the Rh impurity in Co at T = 600 K was studied in ML-r2SCAN, where its free energy of grain boundary segregation equals -0.23 eV.

the Li impurity in Au at T = 800 K was studied in ML-r2SCAN, where its free energy of grain boundary segregation equals -0.08 eV.

the F impurity in Ni at T = 750 K was studied in ML-r2SCAN, where its free energy of grain boundary segregation equals -1.43 eV.

the Sr impurity in Rh at T = 700 K was studied in ML-r2SCAN, where its free energy of grain boundary segregation equals -1.82 eV.

Within ML-r2SCAN, O in Cu at 500 K is found to have a free energy of grain boundary segregation of -0.87 eV.

Re in Al at 700 K was studied in ML-r2SCAN, where its free energy of grain boundary segregation equals -0.29 eV.

Within ML-r2SCAN, the Ir impurity in Mo at T = 650 K is found to have a free energy of grain boundary segregation of -1.27 eV.

Cd in hcp Co at 550 K was studied in ML-r2SCAN, where its free energy of grain boundary segregation equals -0.59 eV.

Within ML-r2SCAN, the Hg impurity in Cu at T = 400 K is found to have a free energy of grain boundary segregation of -0.55 eV.

Within ML-r2SCAN, the In impurity in Al at T = 850 K is found to have a free energy of grain boundary segregation of -0.49 eV.

Within ML-r2SCAN, Pt-doped hcp-Co at 550 K is found to have a free energy of grain boundary segregation of -0.25 eV.

Within ML-r2SCAN, Sb in Cu at 650 K is found to have a free energy of grain boundary segregation of -0.72 eV.